Output of a DFT surrogate for known or invented materials.

Calculations on tetragonal IrO5Rb4 (I4) with ML-r2SCAN yield an energy distance to the next-lowest conduction band with the same spin orientation of 0.0 eV.